Estimated by a model fitted to DFT

ML-HSE06 gives substitutional W on the La site next to an empty O lattice site in hexagonal La2O3 (P-3m1) (remark: shallow levels aren't counted) a 0/-1 level relative to the VBM of 4.31 eV. ML-predicted HSE06 gives the nearest-neighbour configuration of a single Sr atom replacing B and a vacancy on the N sublattice in c-BN a binding energy associated with Sr_B(+1) + v_N(+1) → Sr_B–v_N(+2) of 4.84 eV. estimated HSE06 predicts that a single Ti atom replacing Mg with Ti on the Mg sublattice as its nearest neighbour in rock-salt MgO (remark: shallow levels aren't counted) has a +1/0 transition level relative to the CBM (downward) of 1.51 eV. ML-HSE06 predicts that B in place of one Ge atom paired with a Zn_Ge substitution in alpha-quartz GeO2 (remark: shallow levels aren't counted) has a -2/-3 level, VBM-referenced of 3.75 eV. surrogate HSE06 gives Bi on Si's site next to interstitial Fe in silicon a binding energy (positive if they attract) (Bi_Si(+1) + Fe_i(+1) → Bi_Si–Fe_i(+2)) of -0.37 eV. ML-estimated HSE06 predicts that one Ga atom in place of a host Al atom and Ti substituting for Al on neighbouring sites in θ-Al2O3 has a binding energy in the neutral charge state of 0 eV. ML-HSE06 predicts that a Na atom occupying a Hf site beside substitutional Be on the Hf sublattice in monoclinic HfO2 (P21/c) has an energy released by the reaction Be_Hf(-2) + Na_Hf(-3) → Be_Hf–Na_Hf(-5) of -0.76 eV. surrogate HSE06 gives Sc on Ga's site next to interstitial P in cubic GaP an energy lowering upon pairing, Sc_Ga(0) + P_i(+1) → Sc_Ga–P_i(+1) of 0.34 eV. ML-HSE06 gives yttrium on the hafnium site next to interstitial zirconium in Hf0.5Zr0.5O2 in hafnia's polar orthorhombic form, with Hf and Zr in alternate (001) planes (remark: shallow levels aren't counted) a thermodynamic 0/-1 level above the valence band of 4.59 eV. estimated HSE06 predicts that a Mo atom occupying a La site beside Ga at an Al site in rhombohedral LaAlO3 has a binding energy with the Fermi level at the conduction band's bottom of 0.06 eV. ML-HSE06 predicts that Bi on the Si site paired with an extra, interstitial H atom in 4H-SiC (P63mc) (remark: shallow levels aren't counted) has a (+2/0) level measured from the valence band maximum of 1.12 eV. surrogate HSE06 predicts that Zn substituting for Ge adjacent to one C atom in place of a host Ge atom in diamond-cubic Ge (Fd-3m) has a binding energy (positive if they attract) (C_Ge(0) + Zn_Ge(-2) → C_Ge–Zn_Ge(-2)) of 0.4 eV.